ML-DFT (r2SCAN) gives Si2As2Pd13Pb (P-1) an unscreened intraband plasma energy of 3.46 eV.
ML-DFT (r2SCAN) predicts that ThMnRuGe2 (I-4m2) has an unscreened intraband plasma energy of 3.12 eV.